Machine-learning estimates, not calculations

* polar orthorhombic HfO2, nearest-neighbour pair of an empty O lattice site and substitutional B on the Hf site: ML-predicted HSE06 (remark: shallow levels aren't counted) -1/-2 thermodynamic level (from VBM) 5.19 eV
* wurtzite GaN, nearest-neighbor pair of a vacancy on the gallium site and molybdenum in place of one gallium atom: ML-HSE06 (remark: shallow levels aren't counted) position of the -1/-2 level above the VBM 2.69 eV
* 4H-SiC, complex of boron at a silicon site and a sodium atom occupying a carbon site: ML-estimated HSE06 complex binding energy, B_Si(-1) + Na_C(+3) → B_Si–Na_C(+2) 3.25 eV
* m-ZrO2, Al_Zr substitutional defect and the O_Zr substitutional defect side by side: ML-predicted HSE06 (remark: shallow levels aren't counted) ε(-3/-5) above the valence band maximum 4.44 eV
* BN in F-43m, single Li atom replacing B and O substituting for N on neighbouring sites: ML-estimated HSE06 (remark: shallow levels aren't counted) 0/-1 transition level relative to the CBM (downward) 4.78 eV